Surrogate-model predictions

Task: estimate the surrogate DFT-HSE06 result for the O-Ga pair (O_C–Ga_C) in carbon (space group Fd-3m).
Answer: binding energy (positive if they attract) (Ga_C(-1) + O_C(-1) → Ga_C–O_C(-2)) 2.52 eV

Q: What does ML-predicted DFT-HSE06 give for Pt on C's site next to a vacancy of C in 4H-SiC (space group P63mc)?
A: The binding energy (positive if they attract) (Pt_C(-1) + v_C(-1) → Pt_C–v_C(-2)) is 2.87 eV.

Q: What does ML-DFT-HSE06 give for the O-Li pair (O_i–Li_La) in A-lanthanum sesquioxide?
A: The binding energy (positive if they attract) (Li_La(-2) + O_i(-2) → Li_La–O_i(-4)) is 0.01 eV.

Task: estimate the estimated DFT-HSE06 result for the C-B pair (C_O–B_In) in bixbyite diindium trioxide.
Answer: binding energy (positive if they attract) (Fermi level at the host's own trapped hole's level) 1.93 eV

Q: What does ML-DFT-HSE06 give for Ca on Hf's site next to interstitial Fe in monoclinic HfO2 (space group P21/c)?
A: The binding energy (positive if they attract) (Ca_Hf(-2) + Fe_i(0) → Ca_Hf–Fe_i(-2)) is 0.34 eV.

Q: What does ML-estimated DFT-HSE06 give for the Mn-Be pair (Mn_i–Be_Hf) in ordered Hf0.5Zr0.5O2 (space group Pc) (an ordered alloy)?
A: The binding energy (positive if they attract) (Be_Hf(-2) + Mn_i(+4) → Be_Hf–Mn_i(+2)) is 3.76 eV.

Q: What does surrogate DFT-HSE06 give for Re on Zr's site next to Sc on Zr's site in monoclinic ZrO2 (space group P21/c)?
A: The binding energy (positive if they attract) (Re_Zr(+2) + Sc_Zr(-1) → Re_Zr–Sc_Zr(+1)) is 0.51 eV.

Task: estimate the ML-estimated DFT-HSE06 result for the Ta-Cd pair (Ta_Ge–Cd_Ge) in α-quartz germanium(IV) oxide (space group P3121).
Answer: binding energy (positive if they attract) (Cd_Ge(0) + Ta_Ge(+1) → Cd_Ge–Ta_Ge(+1)) 0.67 eV

Q: What does ML-predicted DFT-HSE06 give for the Ge-Al pair (Ge_Hf–Al_Hf) in zircon-type hafnium(IV) silicate?
A: The binding energy (positive if they attract) (Fermi level at the valence band's top) is -0.04 eV.

Task: estimate the ML-estimated DFT-HSE06 result for the In-C pair (In_Si–C_Si) in β-trisilicon tetranitride (space group P63/m).
Answer: binding energy (positive if they attract) (C_Si(+1) + In_Si(0) → C_Si–In_Si(+1)) 1.02 eV

Task: estimate the estimated DFT-HSE06 result for the Si-Na pair (Si_Y–Na_Y) in bixbyite yttrium sesquioxide.
Answer: binding energy (positive if they attract) (between neutral defects) 5.08 eV

Q: What does ML-predicted DFT-HSE06 give for the La-Be pair (La_Al–Be_Al) in aluminium nitride?
A: The binding energy (positive if they attract) (Be_Al(0) + La_Al(0) → Be_Al–La_Al(0)) is 0.74 eV.

Task: estimate the ML-estimated DFT-HSE06 result for the Li-Re pair (Li_i–Re_Al) in α-aluminum(III) oxide (space group R-3c).
Answer: binding energy (positive if they attract) (Re_Al(+4) + Li_i(+1) → Re_Al–Li_i(+5)) -1.47 eV

Q: What does ML-predicted DFT-HSE06 give for the Si-C pair (Si_N–C_Ga) in gallium mononitride?
A: The binding energy (positive if they attract) (Fermi level at the valence band's top) is 2.25 eV.

Task: estimate the surrogate DFT-HSE06 result for Hf on Sc's site next to S on O's site in cubic Sc2O3 (space group Ia-3).
Answer: binding energy (positive if they attract) (Hf_Sc(+1) + S_O(+2) → Hf_Sc–S_O(+3)) -0.55 eV

Task: estimate the estimated DFT-HSE06 result for the Ti-Ca pair (Ti_B–Ca_B) in h-boron nitride.
Answer: binding energy (positive if they attract) (Ca_B(-1) + Ti_B(+1) → Ca_B–Ti_B(0)) 1.75 eV

Task: estimate the ML-predicted DFT-HSE06 result for Ca on Ga's site next to Sn on Ga's site in beta-Ga2O3 (space group C2/m).
Answer: binding energy (positive if they attract) (between neutral defects) 3.84 eV

Q: What does ML-predicted DFT-HSE06 give for the W-Fe pair (W_Ga–Fe_In) in indium gallium zinc oxide (space group P2/m) (an ordered alloy)?
A: The binding energy (positive if they attract) (Fe_In(0) + W_Ga(+1) → Fe_In–W_Ga(+1)) is 0.55 eV.

Task: estimate the surrogate DFT-HSE06 result for the Na-H pair (Na_i–H_i) in 2H-moly disulfide.
Answer: binding energy (positive if they attract) (H_i(+1) + Na_i(+1) → H_i–Na_i(+2)) -0.32 eV

Task: estimate the surrogate DFT-HSE06 result for the H-Fe pair (H_i–Fe_Ga) in gallium monoarsenide.
Answer: binding energy (positive if they attract) (between neutral defects) 1.8 eV

Task: estimate the surrogate DFT-HSE06 result for vanadium in an interstitial position next to vanadium in an interstitial position in elemental silicon.
Answer: binding energy (positive if they attract) (Fermi level at the conduction band's bottom) 1.5 eV

Task: estimate the ML-DFT-HSE06 result for the Li-In pair (Li_i–In_Zn) in zinc monoxide.
Answer: binding energy (positive if they attract) (In_Zn(+1) + Li_i(+1) → In_Zn–Li_i(+2)) -0.49 eV

Q: What does estimated DFT-HSE06 give for the N-Hf pair (N_O–Hf_Sn) in rutile tin(IV) oxide?
A: The binding energy (positive if they attract) (between neutral defects) is -0.2 eV.

Q: What does ML-DFT-HSE06 give for the K-Al pair (K_Si–Al_Si) in disilicon dinitride oxide (space group Cmc21)?
A: The binding energy (positive if they attract) (Al_Si(-1) + K_Si(-2) → Al_Si–K_Si(-3)) is -0.78 eV.

Q: What does ML-estimated DFT-HSE06 give for Zn on Ce's site next to interstitial Na in ceria (CeO2) (space group Fm-3m)?
A: The binding energy (positive if they attract) (between neutral defects) is 3.5 eV.

Task: estimate the ML-DFT-HSE06 result for the K-vacancy pair (K_i–v_O) in alpha-quartz silicon(IV) oxide (space group P3221).
Answer: binding energy (positive if they attract) (v_O(+2) + K_i(+1) → v_O–K_i(+3)) -1.18 eV

Task: estimate the surrogate DFT-HSE06 result for the Sc-F pair (Sc_Ti–F_O) in anatase (titanium(IV) oxide).
Answer: binding energy (positive if they attract) (F_O(+1) + Sc_Ti(-1) → F_O–Sc_Ti(0)) 0.16 eV